Machine-learning estimates, not calculations

a Zr₉S₂(001) (I4₁/amd)/CaSe(100) (Fm3̄m) stack was studied in ML-r²SCAN+rVV10 (remark: this method failed a lab check: work of separation), where its work of separation W_sep equals 1.07 J/m².

P42/n Zr3Si(100) on P4/mmm FePt(001) was studied in ML-r²SCAN+rVV10, where its work of separation W_sep equals 4.51 J/m².

Within ML-r²SCAN+rVV10, a Zr₅Al₃C(101̄0) (P6₃/mcm)/ZnTe(100) (F4̄3m) stack (remark: this method failed a lab check: work of separation) is found to have a work of separation W_sep of 1.45 J/m².

Within ML-r²SCAN+rVV10, P4/nmm ZrSiSe(001) on Pnnm FeSe2(101) (remark: this method failed a lab check: work of separation) is found to have a work of separation W_sep of 0.31 J/m².

a Pt₃Ge₂(101) (Pnma)/Ti(0001) (P6₃/mmc) stack was studied in ML-r²SCAN+rVV10, where its work of separation W_sep equals 4.35 J/m².

Within ML-r²SCAN+rVV10, a LuVO₄(110) (I4₁/amd)/CaSb₂O₆(112̄0) (P3̄1m) stack is found to have a work of separation W_sep of 1.49 J/m².

a NbTe₂(201̄) (C2/m)/Pt₃Si(110) (C2/m) stack was studied in ML-r²SCAN+rVV10, where its work of separation W_sep equals 1.2 J/m².

Within ML-r²SCAN+rVV10, a Sr₃BiN(110) (Pm3̄m)/Au₂O₃(010) (Fdd2) stack is found to have a work of separation W_sep of 2.62 J/m².

Within ML-r²SCAN+rVV10, a HfS₃(001) (P2₁/m)/HfZrO₄(001) (P1̄) [baddeleyite (001)] stack is found to have a work of separation W_sep of 0.32 J/m².

Within ML-r²SCAN+rVV10, a PtGe₂(110) (Pnnm)/Cs(100) (Im3̄m) stack is found to have a work of separation W_sep of 1.11 J/m².

P4/mmm CoPt(100) on Pm-3m TaIr3(100) was studied in ML-r²SCAN+rVV10, where its work of separation W_sep equals 5.69 J/m².

Within ML-r²SCAN+rVV10, an YSi₂(112̄0) (P6/mmm)/Y₂BiO₂(101) (I4/mmm) stack is found to have a work of separation W_sep of 1.17 J/m².

Within ML-r²SCAN+rVV10, a Gd₂BiO₂(001) (I4/mmm)/TbHg(111) (Pm3̄m) stack is found to have a work of separation W_sep of 2.4 J/m².

Fd-3m ScNi2(100) on P213 RhSi(111) was studied in ML-r²SCAN+rVV10, where its work of separation W_sep equals 4.22 J/m².

a Ti₆Ge₅(010) (Ibam)/Cu(111) (Fm3̄m) stack was studied in ML-r²SCAN+rVV10, where its work of separation W_sep equals 2.77 J/m².

Within ML-r²SCAN+rVV10, a Co(0001) (P6₃/mmc)/Na₃As(101̄0) (P6₃/mmc) stack (remark: this method failed a lab check: work of separation) is found to have a work of separation W_sep of 1.09 J/m².

Within ML-r²SCAN+rVV10, a SrIn₂P₂(0001) (P6₃/mmc)/GeSb₂Te₄(0001) (R3̄m) stack is found to have a work of separation W_sep of 1.06 J/m².

Within ML-r²SCAN+rVV10, R-3m CuAlO2(01-12) on R-3m RbErS2(0001) is found to have a work of separation W_sep of 0.26 J/m².

a NiMnSb(111) (F4̄3m)/YSi₂(101̄1) (P6/mmm) stack was studied in ML-r²SCAN+rVV10, where its work of separation W_sep equals 2.45 J/m².

Within ML-r²SCAN+rVV10, R-3m B(11-20) on Pca21 HfO2(110) is found to have a work of separation W_sep of 2.47 J/m².

Within ML-r²SCAN+rVV10, a NdPt₂(110) (Fd3̄m)/Mo₅Si₃(110) (I4/mcm) stack is found to have a work of separation W_sep of 3.69 J/m².

Within ML-r²SCAN+rVV10, a Pd(111) (Fm3̄m)/CdBr₂(0001) (P6₃mc) [4H polytype] stack (remark: this method failed a lab check: work of separation) is found to have a work of separation W_sep of 0.5 J/m².

F-43m InP(110) on P21/c Ca3WO6(001) was studied in ML-r²SCAN+rVV10, where its work of separation W_sep equals 0.93 J/m².

Within ML-r²SCAN+rVV10, P42/mnm MoO2(101) on P21/m HfSe3(001) (remark: this method failed a lab check: work of separation) is found to have a work of separation W_sep of 0.79 J/m².